Machine-learning estimates, not calculations

surrogate r²SCAN+rVV10 gives P4/nmm Ta2Se(001) on Fm-3m Ag(100) a W_sep of 0.92 J/m^2.

surrogate r²SCAN+rVV10 gives TiAl(001) on ScPt(110) a W_sep of 3.66 J/m^2.

surrogate r²SCAN+rVV10 predicts that YP(100) on Hf(10-11) has a W_sep of 2.35 J/m^2.

surrogate r²SCAN+rVV10 predicts that CoSi(100) on CsBr(110) (remark: this method failed a lab check: work of separation) has a W_sep of 0.46 J/m^2.

surrogate r²SCAN+rVV10 gives SrSnO3(010) on LiBr(110) a W_sep of 1.03 J/m^2.

surrogate r²SCAN+rVV10 gives Ba3SnO(100) on SiO2(001) (I-42d) (remark: this method failed a lab check: work of separation) a W_sep of 2.19 J/m^2.

surrogate r²SCAN+rVV10 predicts that Cmcm YSi(010) on F-43m TiNiSn(110) (remark: this method failed a lab check: work of separation) has a W_sep of 2.54 J/m^2.

surrogate r²SCAN+rVV10 gives ScSb(100) on Ag(111) a W_sep of 1.37 J/m^2.